Values estimated by a neural network for real and hypothetical materials (not calculations).

an ML model of a learned potential gives amorphous La43Si35Al22 oxide a density (d) of 4.39 g cm⁻³. ML-r2SCAN with HSE06's shift gives amorphous Hf57Ga43 oxide (remark: a learned potential made the glass; this method failed a lab check) a predicted Tauc bandgap E_g of 5.02 eV.